# A fitted model's guesses for real and hypothetical materials (not calculations)

C16H20N6O8Zn (space group P-1) | ML-r²SCAN+rVV10 | CBM effective mass 8 m0
ZnBeTe2 (space group Immm, orthorhombic) | ML-HSE06 with spin-orbit coupling where it matters, over all directions | CBM effective mass 0.4 m0